monoclinic TiAl2MgO6 in P2/m / ML-r²SCAN / high-frequency dielectric constant: 3.6
orthorhombic BiMgCa2Sb in Cmc21, 300 K / ML-r²SCAN / isotopically pure lattice thermal conductivity: 1.5 W m-1 K-1